# Estimates from a network trained on simulations for known or invented materials (not calculations)

crystal; symmetry; case; theory; remark; result
TiCr2C2; Immm; -; ML-r2SCAN, quasi-harmonic to first order; -; direction-averaged linear expansion coefficient αL(300 K) computed with the r2SCAN functional 5.8 ppm/K
hexagonal C8GeSi7; P6_3mc, #186; (11-20) facet; ML-r2SCAN meta-GGA; -; surface energy per unit area 2.91 J/m²
amorphous Si61Al39 oxynitride with 33% N; -; -; ML-r2SCAN meta-GGA; a learned potential made the glass; ΔEf -2.29 eV atom⁻¹
monoclinic BaGeLi2S4; Cc, #9; -; ML-GW (G0W0 from r2SCAN); -; predicted bandgap 4.45 eV
ErMgAg; P-62m; -; ML-r2SCAN meta-GGA; -; ωp 4.05 eV
cubic CdS4Sr3; P-43m, #215; -; ML-r2SCAN meta-GGA; -; low-frequency dielectric constant 7.2
NaTaN2; R-3m; (01-15) surface; ML-r2SCAN meta-GGA; -; surface energy per unit area 1.01 J/m²
a-SiO2/(Sm,La)Ox/a-HfO2 (Sm:La = 50:50 in the interlayer); -; -; ML-r2SCAN meta-GGA; "a learned potential made the glass; this method failed a lab check; the HfO2 is largely crystalline"; ΔVth -0.581 V